Surrogate-model predictions for known or invented materials (not simulated directly)

crystal	space group	method	mass density [g/cm3]
Hf8Sn7TiO32	Fmmm	ML-r²SCANh	8.3